Estimates for ideal, clean interfaces

Q: What does estimated r²SCAN+rVV10 give for Pm-3m ScPt(110) on P63mc GaN(11-20) (remark: this method failed a lab check: work of separation)?
A: The work per unit area to separate the interface into two free surfaces is 3.24 J m-2.

Task: estimate the estimated r²SCAN+rVV10 result for PrH₂ (110) grown on ZnSe (110) (remark: this method failed a lab check: work of separation).
Answer: work per unit area to separate the interface into two free surfaces 1.39 J m-2

Task: estimate the estimated r²SCAN+rVV10 result for Pd₂Si (112̄1) grown on CuInTe₂ (110) (remark: this method failed a lab check: work of separation).
Answer: work per unit area to separate the interface into two free surfaces 1.17 J m-2

Task: estimate the estimated r²SCAN+rVV10 result for BaAu₂P₄ (001) grown on BeF₂ (101̄0).
Answer: work per unit area to separate the interface into two free surfaces 0.68 J m-2

Task: estimate the estimated r²SCAN+rVV10 result for TiRe (110) grown on TiW (110) [bcc (110)].
Answer: work per unit area to separate the interface into two free surfaces 6.41 J m-2

Task: estimate the estimated r²SCAN+rVV10 result for LaPd₃ (100) grown on β-W (110).
Answer: work per unit area to separate the interface into two free surfaces 4.36 J m-2

Q: What does estimated r²SCAN+rVV10 give for Ce (001)/β-gallia-type Al₂O₃ (100) (remark: this method failed a lab check: a work of adhesion's change between two substrates)?
A: The reversible work per unit area to separate the interface into two free surfaces is 0.93 J m-2.

Task: estimate the estimated r²SCAN+rVV10 result for I41/amd NbBO4(110) on I-4 InPS4(100).
Answer: work per unit area to separate the interface into two free surfaces 0.63 J m-2